Estimates from a network trained on simulations for materials that may not exist (not first-principles results).

When a perovskite SrBiO3(010)/orthorhombic GeSe(001) junction is calculated with ML-r²SCAN+rVV10, the interface dipole is -0.39 eV.